All values below are estimates from a machine-learned model of what the named method would give, not calculations or measurements. Some random noise has been added.

In the surrogate DFT (r2SCAN) description of gold at an interstitial site at the interface of SiGe (110) with an overlayer of K (bcc) (remark: an idealized interface), the segregation energy is about -2.8 eV.
For the attachment energy (one extra neutral interstitial joining a neutral cluster, positive if bound) for Si containing one gold atom in an interstitial position attached to a complex of one vacancy and four Al on adjoining lattice sites, the surrogate hybrid DFT (HSE06) value is 4.0 eV.
In the surrogate hybrid DFT (HSE06) description of As on F's site next to interstitial Zn in CaF2 (Fm-3m), the Eb (neutral defects, isolated defects minus complex) is 4.81 eV.
Applied to the v_N–Nb_Al complex in wurtzite AlN, surrogate hybrid DFT (HSE06) gives the Eb for neutral pair from neutral constituents (positive = bound) as about 1.23 eV.
Applied to Au (001) on MoB2 (10-14) (rhombohedral MoB2 type) with a sheet density of 5.7e14 oxygen atoms per cm² between them (remark: not checked against measurements), surrogate DFT (r2SCAN) gives the relaxed work of separation as about 0.56 J/m^2.
Note that the surrogate DFT (r2SCAN) bulk-to-interface segregation energy for substitutional tin at the interface that Si (001) forms with Mo2B (remark: an idealized interface) is about -0.3 eV.
Property: binding energy (positive if they attract) (between neutral defects); system: a complex of an Al interstitial and a Ge-on-Zn substitution in indium gallium zinc oxide (P2/m, atomically ordered alloy); surrogate hybrid DFT (HSE06) value: -0.6 eV.
Modelling a layer of Ca (111) on a substrate of ScB2 (10-11) (aluminium diboride type) with 8.8e14 fluorine atoms per square centimetre sandwiched between them (remark: not checked against measurements) with surrogate DFT (r2SCAN), one finds that the relaxed separation work (lower of the values for leaving the impurity on the film or on the substrate) is about 1.50 J/m^2.
Evaluating the segregation energy (best interface site versus semiconductor bulk, negative values favour pile-up) for the Zn_i defect at the junction of Rh2Si (Co2Si type) and Si (111) (remark: an idealized interface) with surrogate DFT (r2SCAN) gives -2.45 eV.
